Machine-learning estimates, not calculations

* monoclinic ZrO2, Sc_Zr-N_i complex: surrogate HSE06 (remark: shallow levels aren't counted) transition level above valence band (+2/+1) 1.39 eV
* monoclinic HfO$_{2}$ in P2$_{1}$/c, complex of a vanadium interstitial defect and a substitutional In impurity at the Hf site: ML-predicted HSE06 (remark: shallow levels aren't counted) (0/-) thermodynamic transition level above the valence band edge 4.27 eV
* 4H-SiC, Cu interstitial directly beside Pt on the C sublattice: surrogate HSE06 (remark: shallow levels aren't counted) 0/-1 level, VBM-referenced 2.34 eV